Surrogate-model predictions

compound & theory & remark & separation work [J m⁻²] \\
\hline
TiAl (101) in contact with HfC (110) & ML-predicted r2SCAN+rVV10 & this method has passed no lab check, and failed one on pairs that react & 4.99 \\